Machine-learning estimates, not calculations

Crystal	Functional	Remark	Work of separation [J/m²]
film of Au(100) [Fm-3m] on MgSc<sub>2</sub>S<sub>4</sub>(100) [Fd-3m]	ML-predicted r2SCAN+rVV10	this method failed a lab check: work of separation	0.91
film of Cu(110) [Fm-3m] on AuI(001) [P4<sub>2</sub>/ncm]	ML-predicted r2SCAN+rVV10	this method failed a lab check: work of separation	0.78
film of In(110) [I4/mmm] on TiTe<sub>2</sub>(0001) [P-3m1]	ML-predicted r2SCAN+rVV10	-	0.51
P-31m Ta2N(0001) on Fm-3m Rh(100)	ML-predicted r2SCAN+rVV10	-	6.96